ML estimates for possibly hypothetical materials (not calculations).

[ML-r2SCAN+U] HgRuO3 (Pm-3m): spontaneous magnetization = 0.142 T
[ML-r²SCAN] Mn2Re2Sn3 (Pnma): spontaneous magnetization = 0.001 T